Estimates, from a fitted model

Na6WN4 (ML-estimated enthalpy of formation: -0.54 eV/atom)